# Learned estimates of DFT results for possibly hypothetical materials (not first-principles results)

HfRh on top of Si(110) / ML-r2SCAN with HSE06 band edges (remark: this method failed a lab check) / n-type barrier height 0.49 eV
ZrN on top of GaN(10-10) / ML-r2SCAN with HSE06 band edges (remark: this method failed a lab check) / n-type barrier height 0.53 eV
Ni4B3 on top of Si(001), with La segregation / ML-r2SCAN with HSE06 band edges (remark: this method failed a lab check) / n-type barrier height 0.33 eV
Pt3Sn on top of AlGaN2(0001) / ML-r2SCAN with HSE06 band edges (remark: this method failed a lab check) / n-type barrier height 2.18 eV
HfGe on top of ZnO(10-10) / ML-r2SCAN with HSE06 band edges (remark: this method failed a lab check) / n-type barrier height -0.30 eV
PtAl2 on top of AlGaN2(0001) / ML-r2SCAN with HSE06 band edges (remark: this method failed a lab check) / n-type barrier height 1.45 eV
HfC on top of ZnO(10-10) / ML-r2SCAN with HSE06 band edges (remark: this method failed a lab check) / n-type barrier height -0.26 eV
NiSi on CdS(10-10) / ML-r2SCAN with HSE06 band edges (remark: this method failed a lab check) / n-type barrier height 0.35 eV
PdGa on top of 6H-SiC(000-1) / ML-r2SCAN with HSE06 band edges (remark: this method failed a lab check) / n-type barrier height 1.60 eV
Ti3Sb on top of AlN(0001) / ML-r2SCAN with HSE06 band edges (remark: this method failed a lab check) / n-type barrier height 2.39 eV
Pd5B2 on top of β-Ga2O3(001) / ML-r2SCAN with HSE06 band edges (remark: this method failed a lab check) / n-type barrier height 0.63 eV
YGa on top of Ge(110) / ML-r2SCAN with HSE06 band edges (remark: this method failed a lab check) / n-type barrier height 0.52 eV
VNi3 on top of AlGaN2(000-1) / ML-r2SCAN with HSE06 band edges (remark: this method failed a lab check) / n-type barrier height 2.01 eV
TiTe on InP(001) / ML-r2SCAN with HSE06 band edges (remark: this method failed a lab check) / n-type barrier height 0.23 eV
Ni2Ga3 on top of 3C-SiC(001) / ML-r2SCAN with HSE06 band edges (remark: this method failed a lab check) / n-type barrier height 0.68 eV
Au2Ga on Ga2AsP(110) / ML-r2SCAN with HSE06 band edges (remark: this method failed a lab check) / n-type barrier height 1.32 eV
TiZn3 on ZnO(10-10) / ML-r2SCAN with HSE06 band edges (remark: this method failed a lab check) / n-type barrier height -0.34 eV
TiC on top of GaAs(001) / ML-r2SCAN with HSE06 band edges (remark: this method failed a lab check) / n-type barrier height 0.36 eV
LaPb3 on Si(001), with segregated Pd / ML-r2SCAN with HSE06 band edges (remark: this method failed a lab check) / n-type barrier height 0.32 eV
MgAu on top of AlN(0001) / ML-r2SCAN with HSE06 band edges (remark: this method failed a lab check) / n-type barrier height 2.44 eV
Ni3B on top of CdSe(0001) / ML-r2SCAN with HSE06 band edges (remark: this method failed a lab check) / n-type barrier height -0.19 eV
NbRh3 on top of AlAs(001) / ML-r2SCAN with HSE06 band edges (remark: this method failed a lab check) / n-type barrier height 0.89 eV
Cu2Sb on top of CdZnTe2(110) / ML-r2SCAN with HSE06 band edges (remark: this method failed a lab check) / n-type barrier height 0.72 eV
HfMo2 on top of Si(111), with N segregation / ML-r2SCAN with HSE06 band edges (remark: this method failed a lab check) / n-type barrier height 0.39 eV